Machine-learning estimates, not calculations

Within surrogate HSE06, substitutional Sn on the Hf site directly beside an extra N atom between lattice sites in m-HfO2 (remark: shallow levels aren't counted) is found to have a +1/-1 level, VBM-referenced of 2.56 eV.

Within ML-HSE06, the H_i defect as a nearest neighbour of Ga occupying one S site in zinc-blende ZnS (remark: shallow levels aren't counted) is found to have a position of the +2/+1 level above the VBM of 0.51 eV.

Within ML-estimated HSE06, a V_Ge vacancy paired with a Li_i interstitial in rutile GeO2 in P42/mnm (remark: shallow levels aren't counted) is found to have a -2/-3 level, VBM-referenced of 1.51 eV.

Be on B's site next to P on B's site in bulk hexagonal BN was studied in ML-predicted HSE06 (remark: shallow levels aren't counted), where its +1/-1 thermodynamic level (from VBM) equals 3.87 eV.

Within ML-estimated HSE06, a nearest-neighbor pair of Na replacing a Zn atom and substitutional Ga on the O sublattice in wurtzite ZnO in P63mc (remark: shallow levels aren't counted) is found to have a ε(0/-2) − E_V of 2.52 eV.

Within ML-estimated HSE06, Na in place of one Al atom paired with substitutional W on the Al sublattice in w-AlN (remark: shallow levels aren't counted) is found to have a thermodynamic charge transition level (+2/+1) from the valence band of 0.71 eV.

C on O's site next to Re on Zr's site in monoclinic ZrO2 in P21/c was studied in ML-HSE06 (remark: shallow levels aren't counted), where its ε(0/-1) above the valence band maximum equals 3.77 eV.

A nearest-neighbor pair of Be replacing a Sr atom and substitutional Al on the Sr sublattice in tetragonal SrTiO3 was studied in ML-estimated HSE06 (remark: shallow levels aren't counted), where its thermodynamic +1/-1 level above the valence band equals 3.38 eV.